# A fitted model's guesses

When the monoclinic CaS2(010) surface (P21/c) is calculated with ML-r2SCAN+rVV10, the ionization potential is 4.74 eV. We ran ML-r2SCAN+rVV10 on the Pt3Sn(111)/1L Sb2Te3 junction and found that its unrelaxed work of separation is 1.30 J/m². We ran ML-HSE06 + spin-orbit coupling on the Zn0.3125Cd0.6875Se/Zn0.4375Mg0.5625S heterojunction grown on Zn0.25Cd0.75Se(001) (remark: this method failed a lab check) and found that its hole barrier from the first layer into the second is 0.73 eV. We ran ML-HSE06 on monoclinic Ga2Sn2Se3S7 (P2/m) and found that its estimated band gap is 0.96 eV.